Estimates from a network trained on simulations for known or invented materials:

With ML-r2SCAN+rVV10, we obtain for amorphous Ag32Hf29Sn25Ga14 oxide (remark: a learned potential made the glass) a material density of 7.7 g/cc.
Calculations on the (001) surface of HfAg in P4/nmm with ML-r²SCAN yield a ΔE$_{ads}$(H$_{2}$O) at the r²SCAN level of -0.3 eV.
With ML-r²SCAN, we obtain for a-Ga$_{0.78}$La$_{0.22}$O$_{1.21}$N$_{0.2}$ (remark: a learned potential made the glass) an estimated E$_{g}$ including tail states of 2.9 eV.
Calculations on a-Si$_{16}$Sb$_{46}$Se$_{25}$S$_{13}$ (at.%) with ML-r2SCAN+D3 (remark: a learned potential made the glass) yield a ΔE$_{f}$ of -0.1 eV/atom.
With ML-r2SCAN+rVV10 with HSE06 band edges, we obtain for the interface between Ti(0001) and antifluorite-type Li$_{2}$O(111) an n-SBH of 3.5 eV.
With ML-r²SCAN, we obtain for a dilute Ir impurity in Ru in Im-3m a dissolution energy from the elemental solute of 0.0 eV.
Calculations on 1L WSSe (S side down) in contact with In(101) with ML-r2SCAN+rVV10 yield a work of separation without relaxation of 0.4 J/m².
Calculations on the (112) surface plane of ZrIn$_{7}$Te$_{14}$Se$_{24}$O$_{2}$ in P4mm with ML-RPBE yield a carbon adsorption energy calculated with the RPBE functional of 4.0 eV.
Calculations on Sc$_{15}$As$_{4}$Se$_{10}$ in P6$_{3}$ with ML-r2SCAN+rVV10 yield a modulus of rigidity of 53 GPa.
Calculations on the interface between Ti(0001) and B-terminated CuAl2-type Mo$_{2}$B(001) with ML-r2SCAN+rVV10 (remark: this method failed a lab check) yield an ideal work of separation of 5.5 J/m².
Calculations on a-SiO$_{2}$–P$_{2}$O$_{5}$–BaO (83.4 mol% SiO$_{2}$, 7 mol% P$_{2}$O$_{5}$, 9.6 mol% BaO) with ML-r2SCAN with HSE06's shift (remark: a learned potential made the glass; this method failed a lab check) yield an estimated optical band gap (Tauc) of 7.0 eV.
With ML-r2SCAN+U, we obtain for TiV6Sn2Mo3O30 in I4/mmm an estimated energy band gap of 2.0 eV.